Estimates, from a fitted model

Columns: ML-estimated electrical resistivity [μΩ cm]; ML-estimated formation enthalpy [eV per atom]; ML-estimated mean atomic volume [Å³/atom]; ML-estimated melting point [K]
Ca5FeIn3, 100 -0.38 28.6 1100
Pd2MgSn, 14 -0.71 16.39 1600
Ru23Sn6 (Fm-3m), 57 0.05 14.85 1900
LuBAu, 45 -0.65 15.74 1800
CaTb6Ga7Cu2Ge5, 69 -0.72 19.84 1400
Nb7As4, 170 -0.62 16.89 2200
Sc3Ni0.4Zn1.6B2N2.9, 48 -1.30 11.43 1900
SrCo6 (P6/mmm), 41 0.03 14.37 1500